| formula | functional | remark | valence offset (film less substrate) [eV] |
|---|---|---|---|
| RbDyO2(10-11) (R-3m) grown on SrF2(110) (Fm-3m) | ML-r2SCAN+rVV10 with HSE06 band edges | 4f levels left out | 3.3 |
| BN(0001) (P6_3/mmc) grown on HfZrO4(001) (P2_1) [ferroelectric hafnia (100)] | ML-r2SCAN+rVV10 with HSE06 band edges | - | 2.0 |
| RbNdS2(0001) (R-3m) grown on CaF2(111) (Fm-3m) | ML-r2SCAN+rVV10 with HSE06 band edges | 4f levels left out | 6.9 |
| Fd-3m Co3O4(110) on Pnma LaScO3(100) | ML-r2SCAN+rVV10 with HSE06 band edges | - | 1.1 |